# Predictions of a model fitted to DFT for real and hypothetical materials (not first-principles results)

amorphous Al69La15Hf16 oxide was studied in ML-r2SCAN+rVV10 (remark: a learned potential made the glass), where its formation energy per atom (E_form) equals -3.42 eV/atom.

The (110) surface of Sn(PO4)F (space group C2/c) was studied in ML-r2SCAN meta-GGA, where its VBM depth below vacuum equals 8.95 eV.

Within ML-r2SCAN with HSE06 band edges, a selenium vacancy (V_Se) in Cu₂ZnTiSe₄ (copper zinc titanium selenide) (space group P4₂/n, #86) (remark: further charges may be stable) is found to have a (+/0) donor level above the valence band of 0.74 eV.

the Au(100)/FeSi(110) interface was studied in ML-r2SCAN+rVV10 (remark: this method failed a lab check), where its ideal work of separation (W_sep) equals 2.99 J m-2.

ordered RaSr₀.₁₂₅Ca₀.₈₇₅MgP₂ (space group Pc, #7) (evaluated at temperature T = 300 K) was studied in ML-r2SCAN+rVV10, where its lattice thermal conductivity without isotope scattering equals 1.38 W/m·K.

C₁₁H₈N₃NiO₄ (space group P2₁/c, #14) was studied in ML-HSE06 hybrid DFT, where its estimated band-gap energy equals 3.66 eV.

Within ML-r2SCAN meta-GGA, a silicon-on-germanium antisite (Si_Ge) in ordered Ge₀.₅Si₀.₅O₂ (space group I4₁/amd, #141) (remark: further charges may be stable) is found to have an acceptor ionization energy (0/−) of 5.63 eV.

Within ML-r2SCAN+U, Ge₉W₇O₂₄ (space group P1, #1) is found to have a hole mass of 4.5 mₑ.